Please note that all values here are machine-learned estimates of the indicated method's results, not actual calculations or measurements. Some random noise has been added.

Turning to the Ag(111)-on-C40-type VSi2(11-21) interface carrying Al impurities at 1.9e14 cm⁻² (remark: not checked against measurements), the ML-r2SCAN relaxed film-substrate work of separation amounts to 1.77 J/m².
At the ML-r2SCAN level, the relaxed interfacial work of separation for an overlayer of Ru(0001) on rock salt-type SrO(110) with 12.5 O atoms per square nanometre at the buried interface (remark: not checked against measurements) is about 0.91 J/m2.
Here the interfacial work of separation (both surfaces relaxed, impurity retained by the one that binds it more strongly) for Co(0001) on molybdenum disilicide-type WSi2(001) with Ti at an areal density of 6.5 nm^-2 trapped beneath the film (remark: not checked against measurements) is given by ML-r2SCAN as 4.20 J/m².
For the Pd(001)/tugarinovite-type MoO2(-101) interface after the addition of 11.1 Cr atoms per square nanometre (remark: this method has passed no lab check, and failed one on pairs that react), we find the ML-r2SCAN+rVV10 relaxed work of separation (cost per unit area of detaching the film, with the impurity on the more favourable face) to be 3.1 J/m².
The ML-r2SCAN+rVV10 data give the work of adhesion (energy per area to part the interface into relaxed surfaces, leaving the impurity where the energy is lower) for the Bi(0001)-on-V-ended VB2(0001) (aluminium diboride structure) interface carrying H at a dose of 9.7e14 cm^-2 (remark: this method has passed no lab check, and failed one on pairs that react) as 0.7 J/m².
If ML-r2SCAN+rVV10 is used for the Ru(0001)-on-baddeleyite-type HfO2(111) interface carrying 1/2 ML of C (remark: this method failed a lab check: a work of adhesion's change between two substrates), the resulting work of separation after relaxation is about 1.6 J/m².
